Estimates, from a fitted model

For each compound: ML-estimated T_m [kelvins]; ML-estimated linear thermal expansion coefficient [10⁻⁶/K]; ML-estimated volume per atom [Å³ per atom]; ML-estimated highest phonon frequency [cm⁻¹]
Rb₃PrF₆ 1267 25.0 21.4 410
WAl<sub>4</sub> 1637 10.9 15.68 410
Sc<sub>0.47</sub>Ga<sub>0.53</sub>N 2101 5.8 12.05 710
Li2GeC2O3F8 464 27.9 12.01 1500
LiS<sub>2</sub> 698 24.0 17.83 520
Cs0.92Rb1.08 316 61.9 100.7 130
YMg<sub>3</sub> 1078 18.8 24.5 250
SrSmClF<sub>4</sub> 1263 20.1 15.98 450
rhombohedral CIAs [R3m] 453 26.4 31.6 1400
zirconium tetrabromide 593 29.2 33.3 290
lutetium(III) bromide 1227 22.3 33.2 210
MnInLaS₄ 1477 10.9 22.7 340
Fe<sub>2</sub>O 1463 13.1 11.04 490
Er2CH2 [P-3m1] 1698 10.5 13.30 1200
rhombohedral LuAu<sub>3</sub> [R-3m] 1667 14.2 18.58 160
DyGe2Cu10 1283 15.6 13.39 270